ML estimates for materials that may not exist:

formula & space group & system & functional & surface energy [J/m^2] \\
\hline
Y3PdGe2 & Pnma & (001) surface & ML-r2SCAN & 1.2 \\
La10IrIn3(0001) slab & P6_3/mmc & - & ML-r2SCAN & 0.8 \\
TaWMoRu(100) slab & Pmmm & - & ML-r2SCAN & 2.9 \\
Ni2CdNbO6(100) slab & Fm-3m & - & ML-r2SCAN & 1.0 \\
Ba2TiNb2WO12 & P1 & (001) surface & ML-r²SCAN+rVV10 & 0.9 \\
ordered K1.5Na0.5Cu3S4O12(01-1) slab & P1 & - & ML-r2SCAN & 0.2 \\
Y4MgAs4Te(001) slab & P4/nmm & - & ML-r²SCAN+rVV10 & 0.4 \\
Mg6CdGa6Ag17(101) slab & P4mm & - & ML-PBEsol & 1.0 \\
Sr4N3 & R-3m & (0001) surface & ML-r²SCAN+rVV10 & 0.5 \\
Y5Pt2(20-1) slab & C2/c & - & ML-r2SCAN & 1.1 \\
Li2Nb2Cu5BiS10 & I-4 & (103) surface & ML-r2SCAN & 0.4 \\
RhPd6Au(101) slab & P4/mmm & - & ML-r2SCAN & 1.7 \\
Sm2O2(O2) & C2/m & (201) surface & ML-r2SCAN & 1.0 \\
Nd3GaTe2(010) slab & Fddd & - & ML-r²SCAN+rVV10 & 0.8 \\
Mg4CdTe5 & P3m1 & (10-11) surface & ML-r2SCAN & 0.4 \\
Cd3Mg2S5 & C2 & (30-1) surface & ML-r2SCAN & 0.5 \\